Predictions of a model fitted to DFT for possibly hypothetical materials

crystal & functional & remark & result \\
\hline
amorphous Si68H32 at 1.848 g/cm³ & ML-r2SCAN+rVV10 & a learned potential made the glass & elastic modulus (E) 58 GPa \\
Al₀.₆₈Si₀.₂₇Ta₀.₀₅Ox glass & an ML model of a learned potential & - & dens. 3.02 g/cm^3 \\